A fitted model's guesses for real and hypothetical materials (not first-principles results).

With ML-r2SCAN+rVV10, we obtain for amorphous As14Te48Se15S23 (remark: a learned potential made the glass) a Young's modulus of 17 GPa.
Calculations on amorphous Co56B34Si10 with ML-r²SCAN (remark: a learned potential made the glass; the modulus is about 15% above a fully relaxed glass's) yield a Young's modulus of 216 GPa.
Calculations on amorphous Hf0.9Nb0.1O0.82N0.82 with ML-r2SCAN+rVV10 (remark: a learned potential made the glass) yield a Young's modulus of 165 GPa.
With ML-r2SCAN+rVV10, we obtain for amorphous (SnO2)0.817(Ga2O3)0.142(Al2O3)0.041 (remark: a learned potential made the glass) a Young's modulus of 133 GPa.
Calculations on amorphous Si0.52Zr0.48O1.15N0.567 with ML-r2SCAN+rVV10 (remark: a learned potential made the glass) yield a Young's modulus of 127 GPa.
Calculations on amorphous (Al2O3)0.761(HfO2)0.165(Nb2O5)0.073 with ML-r2SCAN+rVV10 (remark: a learned potential made the glass) yield a Young's modulus of 157 GPa.
Calculations on amorphous (B2O3)0.52(La2O3)0.48 with ML-r2SCAN+rVV10 (remark: a learned potential made the glass) yield a Young's modulus of 71 GPa.
With ML-r2SCAN+rVV10, we obtain for amorphous Si79C21 at 2.722 g/cm³ (remark: a learned potential made the glass) a Young's modulus of 170 GPa.
With ML-r2SCAN+rVV10, we obtain for amorphous Si72H18N10 at 2.346 g/cm³ (remark: a learned potential made the glass) a Young's modulus of 108 GPa.
Calculations on amorphous P0.54Nb0.46O1.912N0.392 with ML-r2SCAN+rVV10 (remark: a learned potential made the glass) yield a Young's modulus of 73 GPa.
With ML-r2SCAN+rVV10, we obtain for amorphous (B2O3)0.471(MgO)0.441(SrO)0.088 (remark: a learned potential made the glass) a Young's modulus of 66 GPa.
Calculations on amorphous Si77La13Ni10 oxide with ML-r2SCAN+rVV10 (remark: a learned potential made the glass) yield a Young's modulus of 66 GPa.
With ML-r2SCAN+rVV10, we obtain for amorphous (B2O3)0.418(SiO2)0.482(BaO)0.099 (remark: a learned potential made the glass) a Young's modulus of 37 GPa.
Calculations on amorphous Al17As18Te31Se34 with ML-r2SCAN+rVV10 (remark: a learned potential made the glass) yield a Young's modulus of 22 GPa.
With ML-r2SCAN+rVV10, we obtain for amorphous Ge22As17Sb15Se46 (remark: a learned potential made the glass) a Young's modulus of 23 GPa.
Calculations on amorphous Co13Si8B79 (mass density 2.272 g cm⁻³) with ML-r2SCAN+rVV10 (remark: a learned potential made the glass) yield a Young's modulus of 242 GPa.